Within ML-DFT-HSE06, amorphous Sb95Ge5 oxide (remark: a learned potential made the glass) is found to have a predicted electronic gap counting tail states of 3.41 eV.
amorphous gallium-silicon-sulfur (5 at.% Ga, 2 at.% Si and 93 at.% S) was studied in ML-r2SCAN+D3 (remark: a learned potential made the glass), where its predicted energy gap excluding band tails equals 2.25 eV.